Estimates from a network trained on simulations for possibly hypothetical materials (not simulated directly):

With ML-r²SCAN+U, we obtain for AlMoO4F in #15 a largest spin moment within a sphere of 0.87 μB.
With ML-r²SCAN+rVV10, we obtain for CrSeSb6 in #12 a largest spin moment within a sphere of 3.16 μB.